Estimates for ideal, clean interfaces

orthorhombic YGe(010)/hexagonal MgB2(10-11) / surrogate r²SCAN+rVV10 / work per unit area to separate the interface into two free surfaces 2.32 J/m^2
P6422 TaSi2(10-10) on C2/c LuNbO4(22-1) / surrogate r²SCAN+rVV10 (remark: this method failed a lab check: work of separation) / work per unit area to separate the interface into two free surfaces 1.6 J/m^2
CsCl-type YAg(100)/rhombohedral KLaO2(10-14) / surrogate r²SCAN+rVV10 (remark: this method failed a lab check: work of separation) / work per unit area to separate the interface into two free surfaces 1.47 J/m^2
Fm-3m Ag(111) on P3121 GeO2(10-10) / surrogate r²SCAN+rVV10 (remark: this method failed a lab check: work of separation) / work per unit area to separate the interface into two free surfaces 1.93 J/m^2
rutile-type IrO2(100)/tetragonal BaTiO3(110) / surrogate r²SCAN+rVV10 (remark: this method failed a lab check: work of separation) / work per unit area to separate the interface into two free surfaces 2.18 J/m^2
orthorhombic YGe3(010)/cubic CaSe(100) / surrogate r²SCAN+rVV10 (remark: this method failed a lab check: work of separation) / work per unit area to separate the interface into two free surfaces 0.69 J/m^2
cubic ZrMo2(110)/cubic Pd16S7(110) / surrogate r²SCAN+rVV10 / work per unit area to separate the interface into two free surfaces 4.49 J/m^2
orthorhombic RuB2(100)/CrSi2-type TaGe2(10-11) / surrogate r²SCAN+rVV10 / work per unit area to separate the interface into two free surfaces 2.9 J/m^2
hexagonal PdTe(0001)/orthorhombic SrGd2O4(100) / surrogate r²SCAN+rVV10 (remark: this method failed a lab check: work of separation) / work per unit area to separate the interface into two free surfaces 0.96 J/m^2
cubic YZn(100)/hexagonal AgCoO2(0001) / surrogate r²SCAN+rVV10 (remark: this method failed a lab check: work of separation) / work per unit area to separate the interface into two free surfaces 3.46 J/m^2
cubic Mo3Ge(100)/tetragonal NbP(001) / surrogate r²SCAN+rVV10 / work per unit area to separate the interface into two free surfaces 5.09 J/m^2
P63/mmc Co(0001) on F-43m InP(111)B / surrogate r²SCAN+rVV10 (remark: this method failed a lab check: work of separation) / work per unit area to separate the interface into two free surfaces 2.7 J/m^2